Al3Cu6Ag3Rh in R-3, Al and Rh on each other's sites, charge: 0; ML-r2SCAN; energy to exchange two nearby atoms: 0.8 eV
GaAs–Si1−xGex (x = 0.03125) heterointerface, coherently strained to (110)-oriented In0.3125Ga0.6875P; ML-HSE06 with spin–orbit coupling (remark: this method failed a lab check); hole barrier from the first layer into the second: 0.2 eV
ZrH2Te in R-3m; ML-r2SCAN+rVV10; formation energy: -0.7 eV per atom
SmAu2Ga9 in I41/amd; ML-r2SCAN; formation energy: -0.2 eV per atom